ML-DFT-r2SCAN gives Ta12VO33 in C2 a modulus of rigidity (G) of 76 GPa.